# Output of a DFT surrogate for real and hypothetical materials (not calculations)

an ML model of a learned potential gives melt-quenched amorphous 90.3SiO2–7.2TiO2–2.6Ta2O5 (mol%) a density of 2.5 g/cm³.

an ML model of a learned potential predicts that amorphous Se60Y36Ta4 oxide has a density of 4.2 g/cm³.

an ML model of a learned potential predicts that a-Sr0.6Si0.4OxNy (N/(N+O) = 0.34) has a density of 3.9 g/cm³.

an ML model of a learned potential gives a-Si0.73Sr0.23Ti0.04OxNy (N/(N+O) = 0.33) a density of 3.1 g/cm³.

an ML model of a learned potential predicts that a-As9S26Si65 has a density of 2.8 g/cm³.

an ML model of a learned potential gives a-As48Te52 a density of 5.3 g/cm³.

an ML model of a learned potential gives a-Si0.88La0.09Ta0.03OxNy (N/(N+O) = 0.38) a density of 3.2 g/cm³.

an ML model of a learned potential predicts that a-As49Ga17Te34 has a density of 5.1 g/cm³.

an ML model of a learned potential gives amorphous As14Ge12Si74 a density of 4.0 g/cm³.

an ML model of a learned potential predicts that a-Po48S43Te9 has a density of 4.7 g/cm³.

an ML model of a learned potential predicts that amorphous Al50Si37Sc13 oxide has a density of 2.7 g/cm³.

an ML model of a learned potential predicts that a-Si0.54Al0.24Mg0.22O1.66 has a density of 2.5 g/cm³.

an ML model of a learned potential gives a-Ta0.63Si0.37O2.315 a density of 5.0 g/cm³.

an ML model of a learned potential predicts that a-Si0.59Al0.36Sr0.05O1.77 has a density of 2.5 g/cm³.

an ML model of a learned potential predicts that a-Ta0.56Si0.44O2.28 has a density of 4.8 g/cm³.

an ML model of a learned potential gives a-As15Ge20Se35Te30 a density of 4.7 g/cm³.

an ML model of a learned potential predicts that amorphous Sb69Ti31 oxide has a density of 4.4 g/cm³.

an ML model of a learned potential gives a-Ge44Se39Si17 a density of 4.2 g/cm³.

an ML model of a learned potential predicts that amorphous Ge26Si14Se60 has a density of 3.9 g/cm³.

an ML model of a learned potential gives a-Sb9Se14Te77 a density of 5.8 g/cm³.

an ML model of a learned potential gives a-As22Ge19Se47Te12 a density of 4.4 g/cm³.

an ML model of a learned potential predicts that amorphous Si82Al11Sc7 oxynitride with 15% N has a density of 2.5 g/cm³.

an ML model of a learned potential predicts that a-Ge22S43Se32Si3 has a density of 2.9 g/cm³.

an ML model of a learned potential predicts that amorphous As16Ge7Te45Se32 has a density of 4.9 g/cm³.

an ML model of a learned potential gives a-Ge0.96Sc0.04OxNy (N/(N+O) = 0.23) a density of 3.7 g/cm³.

an ML model of a learned potential predicts that a-Si0.54Ta0.3Al0.16O2.07 has a density of 3.7 g/cm³.

an ML model of a learned potential gives a-Y0.67Ga0.33OxNy (N/(N+O) = 0.27) a density of 4.9 g/cm³.

an ML model of a learned potential gives a-Ga5Ge9S23Se55Si8 a density of 3.4 g/cm³.

an ML model of a learned potential predicts that a-Sc0.57Si0.3Ta0.13O1.78 has a density of 4.0 g/cm³.

an ML model of a learned potential gives a-Ga50Sb7Se12Si9Te22 a density of 4.9 g/cm³.

an ML model of a learned potential predicts that a-Si0.86La0.14OxNy (N/(N+O) = 0.12) has a density of 2.9 g/cm³.

an ML model of a learned potential predicts that amorphous Si50Ta35Al15 oxide has a density of 3.9 g/cm³.